compound & space group & method & remark & result \\
\hline
KNb$_{x}$Sb$_{1-x}$O$_{3}$ (x = 0.75)/Ba$_{x}$Pb$_{1-x}$TiO$_{3}$ (x = 0.5) interface, (001) orientation, at the in-plane lattice constant of KTa$_{0.25}$Nb$_{0.75}$O$_{3}$ & - & an ML model of a dielectric-dependent hybrid + spin-orbit coupling & this method failed a lab check & conduction band step from KNb$_{0.75}$Sb$_{0.25}$O$_{3}$ to Ba$_{0.5}$Pb$_{0.5}$TiO$_{3}$ 0.37 eV \\
Os(10-10)–HfS$_{2}$ monolayer interface & - & ML-r²SCAN+rVV10 & - & work per unit area to rigidly separate the interface 1.88 J m⁻² \\
Fm-3m Li2Te(110) on R-3m Sr2NBr(10-14) & - & ML-r²SCAN+rVV10 with HSE06 band edges & - & valence band step from Sr$_{2}$NBr to Li$_{2}$Te -0.31 eV \\
FeRh15O24 & P1 & ML-r²SCAN+U & - & m$_{h}$* 6.8 m_e \\